Learned estimates of DFT results for real and hypothetical materials (not simulated directly)

Formula & Functional & Remark & Electron Schottky barrier [eV] \\
\hline
Chevrel-phase Mo₃Te₄ (011̄2)/hexagonal Si₃N₄ (101̄0) contact & ML-r²SCAN+rVV10 with HSE06 band edges & this method failed a lab check & 4.2 \\